Estimates only: a machine-learned model predicted what each named method would give, and no value below is a calculation or measurement. Some random noise has been added.

The cluster binding energy (isolated neutral vacancy and dopants minus the neutral cluster) for a single BiZnV defect in α-Ge, according to surrogate HSE06, is 2.92 eV.
The surrogate HSE06 E_b (energy cost of separating the pair) for neutral pair from neutral constituents for Se at the Ge position paired with Y at the Ge position (Se_Ge–Y_Ge) in zinc-blende SiGe (F-43m, No. 216, long-range-ordered alloy) is about 1.35 eV.
We report the surrogate HSE06 Eb (> 0 is attractive) for neutral pair from neutral constituents for Pd at an interstitial site next to vanadium at an interstitial site in diamond cubic Si (Fd-3m) as about 1.1 eV.
Here the complex binding energy for neutral defects (isolated defects minus complex) for vanadium in an interstitial position adjacent to S in an interstitial position in α-Ge is given by surrogate HSE06 as 1.2 eV.
